Machine-learning estimates for real and hypothetical materials (not first-principles results)

Ir in Fm-3m, dilute Ga solute by ML-r²SCAN => enthalpy of solution from the pure element -0.5 eV
Zr (zirconium) in No. 194, dilute limit of Ag doping by ML-r²SCAN => enthalpy of solution from the pure element 0.3 eV
Cr (chromium metal) in No. 229, dilute limit of Al doping by ML-r²SCAN => enthalpy of solution from the pure element -0.4 eV
Mo (molybdenum), dilute limit of Rh doping by ML-r²SCAN => enthalpy of solution from the pure element 0.6 eV
As (arsenic) in No. 166, dilute limit of Ti doping by ML-r2SCAN+rVV10 => enthalpy of solution from the pure element -0.3 eV
Ta in Im-3m, dilute Te solute by ML-r²SCAN => enthalpy of solution from the pure element 0.2 eV
Nb (niobium metal), dilute limit of As doping by ML-r²SCAN => enthalpy of solution from the pure element -1.2 eV
W in Pm-3n, dilute S solute by ML-r²SCAN => enthalpy of solution from the pure element 2.3 eV
Hf in I-43m, dilute Zr solute by ML-r²SCAN => enthalpy of solution from the pure element 0.2 eV
β-cobalt, dilute limit of V doping by ML-r²SCAN => enthalpy of solution from the pure element -0.4 eV
Ru in Im-3m, dilute Sb solute by ML-r²SCAN => enthalpy of solution from the pure element 0.5 eV
Ti (titanium) in No. 194, dilute limit of Au doping by ML-r²SCAN => enthalpy of solution from the pure element -0.9 eV